| crystal | method | electron barrier [eV] |
|---|---|---|
| LaInO3(010) (orthorhombic perovskite structure)–Ni(111) interface | ML-r2SCAN+rVV10 with HSE06 band edges | 1.99 |
| YF3(111) (β-YF3 structure)–Ag(111) interface | ML-r2SCAN+rVV10 with HSE06 band edges | 4.26 |
| CaTiO3(100) (orthorhombic perovskite structure)–CuZn(110) interface | ML-r2SCAN+rVV10 with HSE06 band edges | 0.22 |
| V(110) on ZnAl2O4(001) (spinel structure) | ML-r2SCAN+rVV10 with HSE06 band edges | 1.70 |
| Zr-ended SrZrO3(101) (orthorhombic perovskite structure)–Sb(0001) interface | ML-r2SCAN+rVV10 with HSE06 band edges | 2.84 |
| TiO2(110) (rutile structure)–Zr(0001) interface | ML-r2SCAN+rVV10 with HSE06 band edges | 0.30 |
| Cu3Au(111) on TiO2(100) (rutile structure) | ML-r2SCAN+rVV10 with HSE06 band edges | 0.29 |
| SiO2(100) (rutile structure)–Al3Sc(111) interface | ML-r2SCAN+rVV10 with HSE06 band edges | 2.45 |
| HfO2(100) (polar orthorhombic hafnia structure)–Pd(111) interface | ML-r2SCAN+rVV10 with HSE06 band edges | 2.50 |
| Zr-ended CaZrO3(010) (orthorhombic perovskite structure)–Ti(0001) interface | ML-r2SCAN+rVV10 with HSE06 band edges | 1.28 |
| Co(0001) on BAs(110) (zinc blende structure) | ML-r2SCAN+rVV10 with HSE06 band edges | 1.38 |
| ZnF2(110) (rutile structure)–V(110) interface | ML-r2SCAN+rVV10 with HSE06 band edges | 1.34 |
| LaScO3(010) (orthorhombic perovskite structure)–Pb(111) interface | ML-r2SCAN+rVV10 with HSE06 band edges | 2.66 |
| LiGaO2(100) (β-NaFeO2 structure)–NiAl(110) interface | ML-r2SCAN+rVV10 with HSE06 band edges | 1.42 |
| YF3(010) (β-YF3 structure)–Al3Sc(111) interface | ML-r2SCAN+rVV10 with HSE06 band edges | 3.18 |
| Pt(111) on Si-ended La2SiO5(010) (X1 oxyorthosilicate structure) | ML-r2SCAN+rVV10 with HSE06 band edges | 3.19 |
| NaF(001) (rock salt structure)–Cd(0001) interface | ML-r2SCAN+rVV10 with HSE06 band edges | 3.68 |
| LiAlO2(100) (γ-LiAlO2 structure)–Ti(0001) interface | ML-r2SCAN+rVV10 with HSE06 band edges | 1.74 |
| ZnF2(110) (rutile structure)–Co(0001) interface | ML-r2SCAN+rVV10 with HSE06 band edges | 1.70 |
| Tl(0001) on YVO4(100) (zircon structure) | ML-r2SCAN+rVV10 with HSE06 band edges | 0.23 |
| HfGeO4(001) (scheelite structure)–NiAl(110) interface | ML-r2SCAN+rVV10 with HSE06 band edges | 1.73 |
| Cu(001) on NaTaO3(010) (orthorhombic perovskite structure) | ML-r2SCAN+rVV10 with HSE06 band edges | 0.40 |
| CaSnO3(001) (orthorhombic perovskite structure)–TiN(001) interface | ML-r2SCAN+rVV10 with HSE06 band edges | 0.24 |
| BaF2(110) (fluorite structure)–AgMg(110) interface | ML-r2SCAN+rVV10 with HSE06 band edges | 2.28 |
| Ir(001) on BAs(110) (zinc blende structure) | ML-r2SCAN+rVV10 with HSE06 band edges | 1.56 |
| NiAl(110) on BN(110) (zinc blende structure) | ML-r2SCAN+rVV10 with HSE06 band edges | 2.86 |
| HfGeO4(001) (scheelite structure)–Rh(001) interface | ML-r2SCAN+rVV10 with HSE06 band edges | 2.39 |
| Li2O(111) (antifluorite structure)–Cu(001) interface | ML-r2SCAN+rVV10 with HSE06 band edges | 4.61 |
| Mg-ended KMgF3(001) (cubic perovskite structure)–Pd(001) interface | ML-r2SCAN+rVV10 with HSE06 band edges | 5.11 |
| Si3N4(0001) (β-silicon nitride structure)–Re(0001) interface | ML-r2SCAN+rVV10 with HSE06 band edges | 3.82 |
| MgO(110) (rock salt structure)–Rh(111) interface | ML-r2SCAN+rVV10 with HSE06 band edges | 3.37 |
| LiCl(110) (rock salt structure)–Zn(0001) interface | ML-r2SCAN+rVV10 with HSE06 band edges | 3.93 |